Output of a DFT surrogate for known or invented materials (not first-principles results):

## CdV2O6 (space group P-1), (100) surface
ML-r2SCAN meta-GGA results
adsorption energy of CO by r2SCAN: -0.22 eV

## Li₃Si₁₂O₈N₈ (space group R3̄m, rhombohedral), (101̄4)-oriented surface
ML-RPBE results
adsorption energy of H by RPBE: -0.81 eV

## ThGeZr2 (space group Cmcm), (010) surface
ML-RPBE results
adsorption energy of C by RPBE: 1.67 eV

## MnTaTe₅ (space group Cmcm, orthorhombic), (110)-oriented surface
ML-RPBE results
adsorption energy of S by RPBE: 0.48 eV

## TiNb₃Sn₂C₂ (space group P3m1, trigonal), (011̄3)-oriented surface
ML-RPBE results
adsorption energy of N by RPBE: -1.07 eV

## Cu₄S₃ (space group P6₃/m, hexagonal), (112̄3)-oriented surface
an ML model of the study of adsorption in HSE06 (starting from r2SCAN's structures) results
adsorption energy of CO by HSE06: -0.61 eV

## Ni₃BiTe₈Pd₈ (space group P6₃/mmc, hexagonal), (213̄0)-oriented surface
ML-r2SCAN meta-GGA results
adsorption energy of O by r2SCAN: 1.50 eV

## MnCrS₄ (space group P2/m, monoclinic), (001)-oriented surface
ML-RPBE results
adsorption energy of OOH by RPBE: 4.52 eV

## Pt₂NiGe (space group F4̄3m, cubic), (211)-oriented surface
ML-r2SCAN meta-GGA results
adsorption energy of F by r2SCAN: -0.42 eV

## Na2ZnB6 (space group P4/mmm), (111) surface
ML-RPBE results
adsorption energy of CO by RPBE: -1.08 eV

## Si₃B₁₀C (space group Cm, monoclinic), (001)-oriented surface
ML-r2SCAN meta-GGA results
adsorption energy of CH3 by r2SCAN: -0.50 eV

## PrMgPb (space group P-62m), (21-30) surface
ML-r2SCAN meta-GGA results
adsorption energy of H by r2SCAN: -0.88 eV

## NiRhSb (space group P4/nmm, tetragonal), (001)-oriented surface
ML-RPBE results
adsorption energy of O by RPBE: 1.57 eV

## NiHg₂Te₃ (space group I4/m, tetragonal), (310)-oriented surface
an ML model of the study of adsorption in HSE06+D4 (starting from r2SCAN's structures) results
adsorption energy of F by HSE06+D4: 0.42 eV

## MgCuP (space group F4̄3m, cubic), (210)-oriented surface
ML-r2SCAN meta-GGA results
adsorption energy of NH3 by r2SCAN: -0.98 eV

## Li₅MgZnAs₃ (space group Cm, monoclinic), (010)-oriented surface
ML-r2SCAN meta-GGA results
adsorption energy of O by r2SCAN: -0.21 eV

## Pd₃CuIn₂ (space group P4/mmm, tetragonal), (001)-oriented surface
an ML model of the study of adsorption in HSE06 (starting from r2SCAN's structures) results
adsorption energy of C by HSE06: 3.84 eV

## Mg₅Pt₆Au (space group Immm, orthorhombic), (110)-oriented surface
ML-r2SCAN meta-GGA results
adsorption energy of F by r2SCAN: -1.28 eV

## FeCo₂Cu (space group P4/nmm, tetragonal), (100)-oriented surface
ML-r2SCAN meta-GGA results
adsorption energy of H by r2SCAN: -0.66 eV

## Ni₂Pd₃Cu (space group C2/m, monoclinic), (001)-oriented surface
ML-BEEF-vdW, on RPBE's structures results
adsorption energy of OOH by BEEF-vdW: 3.80 eV

## Ca₃Zr₂O₄ (space group P3̄m1, trigonal), (011̄2)-oriented surface
an ML model of the study of adsorption in HSE06+D4 (starting from r2SCAN's structures) results
adsorption energy of H by HSE06+D4: -1.14 eV

## AgTi₂O₄ (space group Pnma, orthorhombic), (100)-oriented surface
an ML model of the study of adsorption in HSE06+D4 (starting from r2SCAN's structures) results
adsorption energy of F by HSE06+D4: -1.47 eV

## Hf₆Sn₂As (space group P6̄2m, hexagonal), (112̄3)-oriented surface
an ML model of the study of adsorption in HSE06+D4 (starting from r2SCAN's structures) results
adsorption energy of F by HSE06+D4: -3.16 eV

## Y6Be25Ga45O4 (space group I4/mmm), (103) surface
ML-r2SCAN meta-GGA results
adsorption energy of N by r2SCAN: -1.12 eV

## Hf₄NH₃ (space group R3̄m, rhombohedral), (0001)-oriented surface
ML-RPBE results
adsorption energy of N by RPBE: -2.92 eV

## ordered Cs₀.₅K₀.₅CdSb (space group P3̄m1, trigonal), (0001)-oriented surface
an ML model of the study of adsorption in HSE06 (starting from r2SCAN's structures) results
adsorption energy of OH by HSE06: 0.24 eV

## Fe5Sc6 (space group Immm), (123) surface
ML-r2SCAN meta-GGA results
adsorption energy of N by r2SCAN: -2.77 eV

## VSbTe₄ (space group C2/m, monoclinic), (111)-oriented surface
an ML model of the study of adsorption in HSE06 (starting from r2SCAN's structures) results
adsorption energy of Cl by HSE06: -0.05 eV

## Cs₂Tl₂PtO₆ (space group C2/m, monoclinic), (010)-oriented surface
an ML model of the study of adsorption in HSE06+D4 (starting from r2SCAN+rVV10's structures) results
adsorption energy of H by HSE06+D4: -1.27 eV

## La2Pd3Sb (space group P63/mmc), (10-11) surface
ML-RPBE results
adsorption energy of Cl by RPBE: -2.35 eV

## LuMg₃Ti₆Ga₃Pt₅ (space group Cm, monoclinic), (010)-oriented surface
ML-RPBE results
adsorption energy of Cl by RPBE: -2.36 eV

## Sc₂TaW₅Re (space group I4mm, tetragonal), (100)-oriented surface
ML-RPBE results
adsorption energy of H by RPBE: -0.96 eV